Task: estimate the ML-r2SCAN meta-GGA result for the mercury sulfide HgS₂ in C2/c, no. 15.
Answer: second-order elastic constant C12 18 GPa

Q: What does ML-r2SCAN meta-GGA give for Ni6Ta2O11 in P1?
A: The second-order elastic constant C12 is 128 GPa.